hexagonal ScCaCs₃Se₄ in #186 (at a temperature of 300 K) was studied in ML-r2SCAN+rVV10, where its phononic part of the thermal conductivity equals 0.47 W m-1 K-1.